Surrogate-model predictions

Within ML-HSE06, an extra, interstitial Cr atom beside a W_Hf substitution in monoclinic HfO2 is found to have a binding energy when E_F lies at the conduction band's bottom of 0.6 eV. Within surrogate HSE06, the Cd_Zr-Ta_Zr pair in monoclinic ZrO2 is found to have a binding energy (positive if they attract) (Cd_Zr(0) + Ta_Zr(+1) → Cd_Zr–Ta_Zr(+1)) of 0.18 eV.